Task: estimate the ML-r2SCAN+rVV10 result for V2C (111) with a Ba (110) overlayer (remark: this method failed a lab check).
Answer: work of adhesion (at most twice the metal's surface energy) 0.80 J/m²

Q: What does ML-r2SCAN+rVV10 give for ZnF2 (100) with a CuPd (110) overlayer (remark: this method failed a lab check)?
A: The work of adhesion (at most twice the metal's surface energy) is 0.64 J/m².

Q: What does ML-r2SCAN+rVV10 give for RuO2 (100) with a La (111) overlayer (remark: this method failed a lab check)?
A: The work of adhesion (at most twice the metal's surface energy) is 1.77 J/m².

Task: estimate the ML-r2SCAN+rVV10 result for Sn-terminated CaSnO3 (010) with a Ru (0001) overlayer (remark: this method failed a lab check).
Answer: work of adhesion (at most twice the metal's surface energy) 2.44 J/m²

Task: estimate the ML-r2SCAN+rVV10 result for Li2O (111) with a Sn (100) overlayer (remark: this method failed a lab check).
Answer: work of adhesion (at most twice the metal's surface energy) 0.401 J/m²

Q: What does ML-r2SCAN+rVV10 give for MoN-terminated MoN (11−20) with a CuPd (110) overlayer (remark: this method failed a lab check)?
A: The work of adhesion (at most twice the metal's surface energy) is 3.16 J/m².

Q: What does ML-r2SCAN+rVV10 give for Ta(110) on TaN(11−20) (ε-TaN structure) (remark: this method failed a lab check)?
A: The work of adhesion (at most twice the metal's surface energy) is 3.97 J/m².

Q: What does ML-r2SCAN+rVV10 give for Y2SiO5 (001) with a NiAl (110) overlayer (remark: this method failed a lab check)?
A: The work of adhesion (at most twice the metal's surface energy) is 1.13 J/m².

Task: estimate the ML-r2SCAN+rVV10 result for α-silicon nitride-type Si3N4 (10−10) with a Cd (0001) overlayer (remark: this method failed a lab check).
Answer: work of adhesion (at most twice the metal's surface energy) 0.95 J/m²

Task: estimate the ML-r2SCAN+rVV10 result for tetragonal zirconia-type ZrO2 (101) with a W (110) overlayer (remark: this method failed a lab check).
Answer: work of adhesion (at most twice the metal's surface energy) 1.95 J/m²

Q: What does ML-r2SCAN+rVV10 give for Ta-terminated Ta2N (10−11) with a Ru (0001) overlayer (remark: this method failed a lab check)?
A: The work of adhesion (at most twice the metal's surface energy) is 5.3 J/m².

Q: What does ML-r2SCAN+rVV10 give for CuAu(101) on MgF2(100) (rutile structure) (remark: this method failed a lab check)?
A: The work of adhesion (at most twice the metal's surface energy) is 0.344 J/m².

Task: estimate the ML-r2SCAN+rVV10 result for TaB (111) with an Ag (001) overlayer (remark: this method failed a lab check).
Answer: work of adhesion (at most twice the metal's surface energy) 2.50 J/m²

Q: What does ML-r2SCAN+rVV10 give for TiSi-terminated Ti5Si3 (0001) with a Ni (001) overlayer (remark: this method failed a lab check)?
A: The work of adhesion (at most twice the metal's surface energy) is 4.55 J/m².

Task: estimate the ML-r2SCAN+rVV10 result for WO3 (001) with a Li (110) overlayer (remark: this method failed a lab check).
Answer: work of adhesion (at most twice the metal's surface energy) 1.10 J/m²

Task: estimate the ML-r2SCAN+rVV10 result for YVO4 (110) with a La (001) overlayer (remark: this method failed a lab check).
Answer: work of adhesion (at most twice the metal's surface energy) 1.40 J/m²

Task: estimate the ML-r2SCAN+rVV10 result for Nb2C (01−11) with a Na (110) overlayer (remark: this method failed a lab check).
Answer: work of adhesion (at most twice the metal's surface energy) 0.52 J/m²

Q: What does ML-r2SCAN+rVV10 give for ZnO (10−10) with an Ir (001) overlayer (remark: this method failed a lab check)?
A: The work of adhesion (at most twice the metal's surface energy) is 2.20 J/m².

Q: What does ML-r2SCAN+rVV10 give for Cu(001) on PbWO4(101) (scheelite structure) (remark: this method failed a lab check)?
A: The work of adhesion (at most twice the metal's surface energy) is 0.68 J/m².

Task: estimate the ML-r2SCAN+rVV10 result for Ti-terminated CaTiO3 (010) with an Au (001) overlayer (remark: this method failed a lab check).
Answer: work of adhesion (at most twice the metal's surface energy) 0.90 J/m²

Q: What does ML-r2SCAN+rVV10 give for Sr-terminated SrHfO3 (101) with a Bi (0001) overlayer (remark: this method failed a lab check)?
A: The work of adhesion (at most twice the metal's surface energy) is 0.397 J/m².

Task: estimate the ML-r2SCAN+rVV10 result for YB2 (10−11) with an Al (001) overlayer (remark: this method failed a lab check).
Answer: work of adhesion (at most twice the metal's surface energy) 2.35 J/m²

Task: estimate the ML-r2SCAN+rVV10 result for Na(110) on Si-ended Mo3Si(110) (A15 structure) (remark: this method failed a lab check).
Answer: work of adhesion (at most twice the metal's surface energy) 0.53 J/m²

Q: What does ML-r2SCAN+rVV10 give for CuPd(110) on GeO2(100) (rutile structure) (remark: this method failed a lab check)?
A: The work of adhesion (at most twice the metal's surface energy) is 0.73 J/m².